Surrogate-model predictions (not calculations):

With ML-r2SCAN+rVV10, we obtain for Y(0001) on V-ended VB2(0001) (aluminium diboride structure) (remark: this method failed a lab check) an interface separation energy of 3.43 J m⁻².

Calculations on PuNi2Ge2 (space group P4/nmm) with ML-r2SCAN yield a bulk modulus of 127 GPa.

With ML-r2SCAN, we obtain for melt-quenched amorphous Mg0.61Ge0.31Ti0.08O1.154N0.157 (remark: a learned potential made the glass) a form. energy of -2.41 eV/atom.

Calculations on O vacancy migration in YAlO3 (space group Pnma) (ion charge: -2, path: the easiest) with ML-HSE06 on a learned potential's paths yield a migration energy ΔE_m of 0.63 eV.

Calculations on amorphous Ni44B31Al25 with ML-r2SCAN (remark: a learned potential made the glass) yield an energy of formation from the elements of -0.27 eV/atom.

With ML-r2SCAN, we obtain for SnIr2O6(0001) surface (space group P-31m) a CO adsorption energy (r2SCAN) of -0.90 eV.

Calculations on an Ag (111)/CaTiO3 (001) stack with ML-r2SCAN+rVV10 with HSE06 band edges yield a Φ_Bn of 0.37 eV.

With ML-r2SCAN, we obtain for a neutral Y vacancy in Y3Zn3Ge2 (space group Cmcm) (Y-rich) a formation energy E_f of 3.17 eV.

With ML-r2SCAN with HSE06 band edges, we obtain for Ta_i in AlTaSe4 (space group Pbcn) (remark: further charges may be stable) a trap level E_t − E_v (0/−1) of 1.00 eV.

Calculations on C14H22O4 (space group P2_1) with ML-r2SCAN yield a static dielectric constant κ of 3.62.

With an ML model of a dielectric-dependent hybrid + spin-orbit coupling, we obtain for the LaScO3–SrTi0.25Sn0.75O3 heterointerface grown on SrZr0.25Sn0.75O3(001) (remark: this method failed a lab check) a barrier height for electrons going from the first layer to the second layer of -1.47 eV.

With ML-r2SCAN with HSE06's shift, we obtain for amorphous Si28Ti72 (remark: a learned potential made the glass; this method failed a lab check) an estimated Tauc band gap of 3.02 eV.

Calculations on Mo(110) on LaInO3(001) (orthorhombic perovskite structure) with ML-r2SCAN+rVV10 (remark: this method failed a lab check) yield an interface separation energy of 2.78 J m⁻².

With ML-r2SCAN+rVV10, we obtain for a neutral Te vacancy in Ba3Gd7Bi7Te22S2 (space group P1) (Te-rich) a formation energy E_f of 1.62 eV.

With ML-r2SCAN with HSE06 band edges, we obtain for Mg_Ba in BaSiN2 (space group Cmce) (remark: further charges may be stable) a trap level E_t − E_v (0/−1) of 3.48 eV.

Calculations on a film of P4/mmm PdHg (111) on F-43m TaFeSb (100) with ML-r2SCAN+rVV10 (remark: this method failed a lab check) yield a work of separation per unit area of 2.64 J m⁻².

Calculations on the (112) surface of Ti3Zn2 (space group I4/mmm) with an ML model of the study of adsorption in HSE06+D4 (starting from r2SCAN+rVV10's structures) yield a ΔE_ads(CO) at the HSE06-D4 level of -3.34 eV.

With ML-r2SCAN+rVV10 with HSE06 band edges, we obtain for P6/mmm YGa2(10-11) on Fdd2 Au2O3(110) (remark: this method failed a lab check) a Φ_Bn of 1.04 eV.

With ML-r2SCAN, we obtain for Na in Rh at 600 K a GB segregation free energy of -0.75 eV.

With ML-HSE06, we obtain for Sr15H11N3O3 (space group Cc) an estimated VBM–CBM gap of 1.05 eV.

Calculations on Mg31WC48 (space group Cm) with ML-r2SCAN yield a static dielectric constant κ of 16.0.

Calculations on melt-quenched amorphous Ge34Te40S26 (at.%) with ML-r2SCAN+rVV10 (remark: a learned potential made the glass) yield a dens. of 4.53 g/cm³.

With an ML model of a dielectric-dependent hybrid + spin-orbit coupling, we obtain for the LaScO3–PbTiO3 heterointerface grown on SrSnO3(001) (remark: this method failed a lab check) a barrier height for electrons going from the first layer to the second layer of -2.74 eV.

Calculations on the (01-11) surface of Na2BaTe2 (space group P-3m1) with ML-r2SCAN yield a VBM depth below vacuum of 4.55 eV.